Within ML-r²SCAN, the ScNiGa2–GaN(000-1) interface is found to have an interface energy of 0.4 J/m².
the 1L-GaTe/Nb(110) interface was studied in ML-r2SCAN+rVV10, where its unrelaxed work of separation equals 1.4 J/m².
Within ML-r2SCAN+D3, As38Sb8Ge8Te26Si20 glass (remark: a learned potential made the glass) is found to have a formation energy of 0.1 eV/atom.
Within ML-r²SCAN, Al2Ni2YSi (No. 191) is found to have a plasma frequency of 4.9 eV.
Within ML-RPBE, the (10-10) face of GaTi2C (No. 194) is found to have an adsorption energy of O by RPBE of -1.8 eV.
C8H7BF3Na (No. 19) was studied in ML-r2SCAN+rVV10, where its bulk modulus equals 13 GPa.
The (100) face of Mo3Ni2TlCsO12 (No. 198) (from the bulk band edges) was studied in ML-HSE06, where its ionization potential equals 7.8 eV.
Within ML-r2SCAN+rVV10 with HSE06 band edges, the 1L-PtS2/NiSi2(111) interface (remark: this method failed a lab check) is found to have an electron barrier of 0.9 eV.